TiAl3(001) [I4/mmm] on Bi2OS2(001) [P4/nmm] | ML-r2SCAN+rVV10 with HSE06 band edges (remark: this method failed a lab check) | Schottky barrier height for electrons: -0.42 eV
Fm-3m Pd(110) on Fddd InOF(101) | ML-r2SCAN+rVV10 with HSE06 band edges (remark: this method failed a lab check) | Schottky barrier height for electrons: 0.27 eV
Ag(111) [Fm-3m] on Li3Sb(110) [Fm-3m], coincidence cell 2 | ML-r2SCAN+rVV10 with HSE06 band edges (remark: this method failed a lab check) | Schottky barrier height for electrons: 0.50 eV
I41/amd Sn(110) on P63/mmc Mg3BN3(10-10) | ML-r2SCAN+rVV10 with HSE06 band edges (remark: this method failed a lab check) | Schottky barrier height for electrons: 0.99 eV